At the ML-DFT-r2SCAN level, LiSc5AlAuO11 in Cmmm (at 300 K) shows a lattice thermal conductivity (c) of 10.1 W/(m K).
According to ML-DFT-HSE06, F<sub>6</sub>MgNiZn in P4<sub>2</sub>nm, tetragonal has an electronic polarisability of 6.9 Å³ per formula unit.
At the ML-DFT-r2SCAN level, ordered AuGa<sub>1.5</sub>Al<sub>0.5</sub> in R-3m, rhombohedral shows an elastic constant (C11) of 129 GPa.
According to ML-DFT-r2SCAN, BaFe2Zn2C in P-3m1 has a daylight through a 10 nm film of 29.6 %.